Values estimated by a neural network for possibly hypothetical materials (not simulated directly).

CaCo3(PO4)3 (space group Imma) was studied in ML-r2SCAN+U, where its K0 equals 119 GPa. Zn2GeS4 (space group P21212) was studied in ML-r2SCAN+rVV10, where its K0 equals 52 GPa. Li2CdSnSeS3 (space group Cm) was studied in ML-r2SCAN, where its K0 equals 37.6 GPa. Within ML-r2SCAN, YCoAg2Pd2 (space group P-3m1) is found to have a K0 of 114 GPa.